At the ML-r2SCAN + SOC level, C15Cl10F3N5Te2 in Pca21 shows a valence spin splitting coefficient α of 0.0894 eV Å.